Estimates for ideal, clean interfaces

cesium bromide (110) covered by RbTmO2(10-14)
functional: surrogate r2SCAN+rVV10
work of separation: 0.36 J/m²